Estimated by a model fitted to DFT

| Crystal | Space group | Case | Method | Binding energy (positive if they attract) (Br_O(+1) + H_i(-1) → Br_O–H_i(0)) [eV] |
|---|---|---|---|---|
| monoclinic HfO2 | P21/c | Br on O's site next to interstitial H | estimated HSE06 | 0.58 |